Predictions of a model fitted to DFT for materials that may not exist (not first-principles results).

Crystal & Space group & System & Functional & Surface energy [J/m²] \\
\hline
trigonal CuSiSn$_{13}$Pd$_{20}$Rh & P3, trigonal & (2-1-11) facet & ML-r2SCAN meta-GGA & 1.11 \\
triclinic Pt$_{16}$Pd$_4$As$_5$Te$_{11}$ & P1, triclinic & (20-1) facet & ML-r2SCAN meta-GGA & 0.64 \\
rhombohedral CrAg$_3$F$_6$ & R-3, rhombohedral & (10-11) facet & ML-r2SCAN meta-GGA & 0.43 \\
CaGeIrO5 & C2/c & (110) surface & ML-r2SCAN meta-GGA & 1.16 \\
cubic SrBr$_2$ & Fm-3m, cubic & (331) facet & ML-r2SCAN meta-GGA & 0.22 \\
ZrNiRu2B & P4/mmm & (101) surface & ML-r2SCAN meta-GGA & 2.69 \\
tetragonal Ta$_2$HfSi$_2$ & P4/mbm, tetragonal & (201) facet & ML-r2SCAN meta-GGA & 2.38 \\
BiCu3O4 & Pbcm & (120) surface & ML-r2SCAN meta-GGA & 0.67 \\
monoclinic Pr$_2$Si$_2$O$_7$ & C2/m, monoclinic & (11-1) facet & ML-r2SCAN meta-GGA & 1.01 \\
NdIr$_2$Ge$_2$ & P4/nmm, #129 & (101) surface & ML-r2SCAN meta-GGA & 1.50 \\
cubic RhGa$_3$ & Pm-3n, cubic & (100) facet & ML-r2SCAN meta-GGA & 0.91 \\
tetragonal UFeO$_4$ & I4$_1$md, tetragonal & (100) facet & ML-r2SCAN meta-GGA & 0.70 \\